ML estimates for real and hypothetical materials:

ML-r²SCAN+U run on CdLa2O4 (C2/m, monoclinic) finished: shear modulus = 39 GPa
ML-r²SCAN+rVV10 run on CeLi2Rb2S4 (C2/m, monoclinic), neutral Li-site vacancy, lithium-rich environment finished: defect formation energy = 3.6 eV
ML-DFT-r2SCAN run on Ti13K11N2S23 (Pm, monoclinic), neutral Ti-site vacancy, titanium-rich environment finished: defect formation energy = 1.7 eV
ML-r²SCAN+rVV10 with HSE06 band edges run on orthorhombic FeP2(010) grown on tetragonal BaSrTi2O6(110) [perovskite (100)] finished: valence offset (film less substrate) = 1.4 eV
an ML model of the study of a defect (r²SCAN, against HSE06's band edges) run on aluminium arsenate (AlAsO4) (Pnc2, orthorhombic), Cu-on-Al substitution (remark: further charges may be stable) finished: defect's formation energy in mid-gap, under the growth that favours it = 0.8 eV
ML-r²SCAN+rVV10 with HSE06 band edges run on interface between NiAl(110) and corundum-structured In2O3(0001) finished: electron barrier = -0.6 eV
ML-DFT-r2SCAN run on Nb3Mg on a-Al2O3 (remark: a learned potential made the glass) finished: unrelaxed work of separation = 2.0 J/m²
ML-r²SCAN+rVV10 with HSE06 band edges run on interface between Mo(110) and KCl(110) finished: electron barrier = 1.8 eV
ML-DFT-HSE06 run on KNb3O12Se2 (R32, rhombohedral), (10-14) face, from the bulk band edges finished: ionization potential = 8.3 eV
ML-DFT-HSE06 run on AgTl3Te2 (P21/c, monoclinic), (30-1) face, from the bulk band edges finished: ionization potential = 4.5 eV
ML-DFT-r2SCAN run on magnesium peroxide (MgO2) (I4/mcm, tetragonal) finished: mean electron mass = 1.0 electron masses
ML-r²SCAN+rVV10 run on glassy GeAsTeSe (atomic ratio Ge:As:Te:Se = 17:26:47:10) (remark: a learned potential made the glass) finished: formation energy = 0.1 eV/atom
ML-DFT-r2SCAN run on AlSn4Ge3 (Cm, monoclinic), (001) face finished: surface energy = 0.7 J/m²
ML-r²SCAN and r²SCAN+rVV10 run on Ca2ScCdOF7 (P-62m) finished: electronic permittivity = 2.6
an ML model of the study of adsorption in HSE06+D4 (starting from r²SCAN's structures) run on Nb3TaTiTe2Se6 (P63/mmc, hexagonal), (10-10) face finished: adsorption energy of H by HSE06+D4 = -1.0 eV
ML-DFT-HSE06 run on glassy Al–Si–La–O (21.2 at.% Al, 14.5 at.% Si, 1.5 at.% La and 62.9 at.% O) (remark: a learned potential made the glass) finished: predicted gap with tail states = 5.6 eV